Surrogate-model predictions

When Br_C–V_C pair in the 0 charge state in C (Fd-3m) (diamond-cubic) is calculated with surrogate r2SCAN, the rate-limiting migration barrier is 8.42 eV.
When vanadium interstitial migration in ZrO2 (P2_1/c, monoclinic) (monoclinic, q = +5) is calculated with ML-predicted hybrid DFT (HSE06), the migration barrier is 1.96 eV.
When In migration by the vacancy mechanism in HfO2 (Pca21) (polar orthorhombic, on Hf's site, paired with a vacancy of Hf, charge -5) is calculated with ML-r2SCAN, the activation energy for migration is 2.41 eV.
When the 0 state of Fe in interstitial configuration in ZnO (wurtzite) is calculated with ML-r2SCAN, the kinetic barrier to long-range diffusion is 0.68 eV.
We ran ML-predicted r2SCAN on Hf(i) carrying total charge 0 in θ-Al2O3 and found that its diffusion barrier is 1.23 eV.
We ran ML-estimated HSE06 on He on interstitial sites carrying total charge +2 in 3C-SiC and found that its migration energy is 2.21 eV.
We ran surrogate r2SCAN on the -3 state of W_Ga with a neighbouring V_Ga in GaN (P63mc) (wurtzite) and found that its migration barrier is 2.54 eV.